ML-r²SCAN+rVV10 with HSE06 band edges gives Mg on Sc's site in ScInSe2 [R3m] (in the growth that favours it most) (remark: further charges may be stable) a formation energy for E$_{F}$ in the middle of the band gap of 0.12 eV.
ML-r²SCAN+U gives Lu$_{2}$O$_{5}$Ti [P2$_{1}$/m, monoclinic] an estimated band gap E$_{g}$ of 3.87 eV.
ML-RPBE predicts that GeSrZn(10$\bar{1}$4) surface [P6$_{3}$/mmc, hexagonal] has a RPBE ΔE$_{ads}$(*H) of -0.46 eV.
ML-r²SCAN with HSE06's shift predicts that amorphous Si59Te30Al11 oxide (remark: a learned potential made the glass; this method failed a lab check) has an estimated Tauc gap of 4.14 eV.
ML-r²SCAN+rVV10 gives P21/c XeF3(010) on F-43m BN(110), fit 2 (remark: this method failed a lab check) a work of interfacial separation of 1.56 J m⁻².
ML-DFT (r2SCAN) predicts that Ru3GeC [I4/mcm] has an estimated band gap E$_{g}$ of 0.00 eV.
an ML model of a learned potential gives a-Ge$_{17}$Ga$_{8}$S$_{35}$Se$_{40}$ a density of 3.39 g/cm³.
ML-DFT (r2SCAN) predicts that LuBiCl6 [R3] has a modulus of rigidity of 4.35 GPa.
ML-r²SCAN+rVV10 gives the single-layer MoSi$_{2}$N$_{4}$/NbC(100) interface an unrelaxed work of separation W$_{sep}$ of 0.46 J m⁻².
ML-DFT (r2SCAN) gives K2Ba2O3 [I213] a low-frequency dielectric constant of 13.4.
ML-hybrid DFT (HSE06) gives Ce3Pr2Gd3Mn2O17 [P-1] (remark: 4f levels left out) an estimated band gap E$_{g}$ of 2.11 eV.
ML-r²SCAN+rVV10 gives amorphous 31.5La$_{2}$O$_{3}$-36.4HfO$_{2}$-23.8SiO$_{2}$-8.4Al$_{2}$O$_{3}$ (mol%) (remark: a learned potential made the glass) a formation energy per atom (E$_{form}$) of -3.60 eV atom⁻¹.
ML-r²SCAN with hybrid band edges predicts that the amorphous Zr$_{0.9}$Ga$_{0.1}$O$_{1.95}$/Ge heterojunction (remark: a learned potential made the glass; this method failed a lab check) has an electron tunneling barrier of 2.12 eV.
ML-r²SCAN+rVV10 gives the single-layer SnS/Rh(110) interface an unrelaxed work of separation W$_{sep}$ of 3.75 J m⁻².
ML-r²SCANh predicts that ordered In$_{0.4}$Al$_{0.6}$N [Cmc2$_{1}$, orthorhombic] has an E$_{form}$ of -0.98 eV atom⁻¹.
ML-DFT (r2SCAN) gives Ag$_{6}$NiPd [P$\bar{6}$m2, hexagonal] an estimated band gap E$_{g}$ of 0.00 eV.
ML-r²SCAN+U predicts that monoclinic BaNiSe₂O₈ [C2/m] (temperature: 300 K) has an isotope-pure lattice thermal conductivity (LTC) of 1.45 W/m·K.
ML-DFT (r2SCAN) predicts that crystalline Ni3Ir on amorphous HfO2 with 4.5 O/nm² between them (remark: a learned potential made the glass; this method failed a lab check) has an effective work function of 5.46 eV.
ML-DFT (r2SCAN) predicts that Ga$_{4}$O$_{11}$V$_{2}$ [R32, rhombohedral] has an effective hole mass of 5.8 m₀.
ML-r²SCAN+rVV10 gives amorphous Zr67Hf12Al12Si9 oxynitride with 24% N (remark: a learned potential made the glass) a Young's modulus (Y) of 145 GPa.
ML-r²SCAN with HSE06 band edges gives Ag vacancy in AgRuO2 [P2/m] (remark: further charges may be stable) an acceptor ionization energy (0/1-) of 0.26 eV.
ML-r²SCAN+rVV10 predicts that CsEuN$_{4}$Sn$_{2}$(0001) surface [P6$_{3}$/mmc, hexagonal] has a surface energy of 0.65 J m⁻².
ML-DFT (r2SCAN) predicts that F$_{10}$SrZr$_{2}$ [I4$_{1}$/acd, tetragonal] has an effective hole mass of 18.1 m₀.
ML-DFT (r2SCAN) gives Cu$_{2}$La$_{2}$O$_{5}$(001) surface [Pnma, orthorhombic] (from the bulk band edges) a valence band maximum below the vacuum level of 4.29 eV.